| formula | method | barrier height for holes going from HfO2 to La2Zr2O7 [eV] |
|---|---|---|
| tetragonal HfO2(100)/cubic La2Zr2O7(110) | ML-r2SCAN+rVV10 with HSE06 band edges | 0.23 |